Rough figures, taken from calculations and perturbed at random

[approximate r2SCAN] NiSi, substitutional Ag on the Ni sublattice diffusing with a Ni vacancy, orthorhombic: migration enthalpy (in all three dimensions) = 1.87 eV
[approximate HSE06] quartz-type GeO2, C substituting O and migrating via a O vacancy carrying total charge -2: rate-limiting migration barrier (along [0 0 1]) = 2.77 eV
[approximate r2SCAN] ZnO in P63mc, Zr(i) in the +4 charge state, wurtzite (remark: In r2SCAN another form that isn't compact lies up to 0.4 eV below the one that the barrier counts from): hopping barrier for long-range diffusion (within the (0 0 1) plane) = 1.27 eV
[approximate HSE06] Al2O3, Hf_int, q = +4, corundum (remark: 1 of the search's elastic bands or relaxations gave no result, which could hide a lower path): migration energy (in all three dimensions) = 4.27 eV